Output of a DFT surrogate for real and hypothetical materials (not simulated directly)

Calculations on rhombohedral Mn5Te4S (space group R3m, #160) with ML-r2SCAN+rVV10 yield an ω_LO,max at Γ of 299 cm⁻¹.